## monoclinic Sr$_{2}$GeSb$_{2}$ (space group P2$_{1}$/c, no. 14)
ML-r2SCAN+rVV10 results
valence-band hole effective mass: 0.58 mₑ

## Cs5Rb5Ag2As4 (space group Cc)
ML-r2SCAN+rVV10 results
valence-band hole effective mass: 4.1 mₑ

## orthorhombic Mo$_{4}$CdNa$_{2}$O$_{8}$ (space group Cmcm, no. 63)
ML-r2SCAN+U results
valence-band hole effective mass: 3.6 mₑ

## CsP3O8 (space group P-3)
ML-r²SCAN results
valence-band hole effective mass: 3.7 mₑ